{"compound": "monoclinic Na2Y3Te4O12Cl3", "space_group": "C2/c, no. 15", "method": "ML-r2SCAN meta-GGA", "effective mass of electrons [m_0]": 1.89}
{"compound": "Cu3MgFe8O16", "space_group": "P-4m2", "method": "ML-r2SCAN+U", "effective mass of electrons [m_0]": 2.62}
{"compound": "Al2YRhO6", "space_group": "P21/c", "method": "ML-r2SCAN meta-GGA", "effective mass of electrons [m_0]": 3.1}
{"compound": "monoclinic Sr2NaTlCl6", "space_group": "Cc, no. 9", "method": "ML-r2SCAN+rVV10", "effective mass of electrons [m_0]": 1.39}
{"compound": "monoclinic HfLiRbS3", "space_group": "P21, no. 4", "method": "ML-r2SCAN+rVV10", "effective mass of electrons [m_0]": 0.90}
{"compound": "tetragonal GaNaK2P2", "space_group": "I-4, no. 82", "method": "ML-r2SCAN+rVV10", "effective mass of electrons [m_0]": 0.269}
{"compound": "cubic Np3PbK4O12", "space_group": "Im-3m, no. 229", "method": "ML-r2SCAN meta-GGA", "effective mass of electrons [m_0]": 2.8}
{"compound": "triclinic C12H32S2Si4", "space_group": "P-1, no. 2", "method": "ML-r2SCAN+rVV10", "effective mass of electrons [m_0]": 1.32}
{"compound": "C12H6N18OCs2", "space_group": "C2/c", "method": "ML-r2SCAN+rVV10", "effective mass of electrons [m_0]": 15.2}
{"compound": "cubic RhAsTe", "space_group": "P213, no. 198", "method": "ML-r2SCAN meta-GGA", "effective mass of electrons [m_0]": 1.17}
{"compound": "YOF", "space_group": "P21/c", "method": "ML-r2SCAN+rVV10", "effective mass of electrons [m_0]": 0.62}
{"compound": "tetragonal SnBe2SiN4", "space_group": "I-4, no. 82", "method": "ML-r2SCAN meta-GGA", "effective mass of electrons [m_0]": 0.38}
{"compound": "rhombohedral VCu3TeSe3", "space_group": "R3m, no. 160", "method": "ML-r2SCAN meta-GGA", "effective mass of electrons [m_0]": 2.44}
{"compound": "triclinic PdSb2F12", "space_group": "P-1, no. 2", "method": "ML-r2SCAN+rVV10", "effective mass of electrons [m_0]": 15.8}
{"compound": "monoclinic SnRbCsSe2Te", "space_group": "C2/m, no. 12", "method": "ML-r2SCAN+rVV10", "effective mass of electrons [m_0]": 0.68}
{"compound": "rhombohedral CrAl7Ti3N12", "space_group": "R3c, no. 161", "method": "ML-r2SCAN meta-GGA", "effective mass of electrons [m_0]": 1.84}
{"compound": "cubic Zn2Ge3O8", "space_group": "P4332, no. 212", "method": "ML-r2SCAN meta-GGA", "effective mass of electrons [m_0]": 0.30}
{"compound": "SrLiInF6", "space_group": "P312", "method": "ML-r2SCAN meta-GGA", "effective mass of electrons [m_0]": 0.68}
{"compound": "orthorhombic Zn2La2O5", "space_group": "Pnma, no. 62", "method": "ML-r2SCAN meta-GGA", "effective mass of electrons [m_0]": 0.50}
{"compound": "TlAg6SbH4Br6", "space_group": "Cc", "method": "ML-r2SCAN+rVV10", "effective mass of electrons [m_0]": 0.83}
{"compound": "Sn15GeO32", "space_group": "Fmmm", "method": "ML-r2SCAN meta-GGA", "effective mass of electrons [m_0]": 0.220}
{"compound": "Rb2NaGaO3", "space_group": "C2/m", "method": "ML-r2SCAN meta-GGA", "effective mass of electrons [m_0]": 0.39}
{"compound": "Li2Y2NiB3S9", "space_group": "Imma", "method": "ML-r2SCAN meta-GGA", "effective mass of electrons [m_0]": 4.0}
{"compound": "orthorhombic ZrGd2Se5", "space_group": "Pnma, no. 62", "method": "ML-r2SCAN+rVV10", "effective mass of electrons [m_0]": 0.92}